Estimates for ideal, clean interfaces

| Crystal | Functional | Remark | Result |
|---|---|---|---|
| Ru(10-11) [P6$_3$/mmc]/Y$_2$BiO$_2$(001) [I4/mmm] | ML-predicted r2SCAN+rVV10 | - | interface separation energy 3.18 J m-2 |
| Ti(0001) on Ta$_2$C(01−11) | ML-predicted r2SCAN+rVV10 | this method has passed no lab check, and failed one on pairs that react | work of interfacial separation per unit area 4.41 J m-2 |
| ZrSe$_2$(0001) [P-3m1]/Bi$_2$O$_2$S(110) [Pnnm] | ML-predicted r2SCAN+rVV10 | - | interface separation energy 0.34 J m-2 |
| Fm-3m RbCl(100) on P-3m1 La2O3(0001) | ML-predicted r2SCAN+rVV10 | - | interface separation energy 0.36 J m-2 |